Pt in Im-3m, dilute Rh solute
functional: ML-r²SCAN
solution energy relative to the elemental solute: -0.2 eV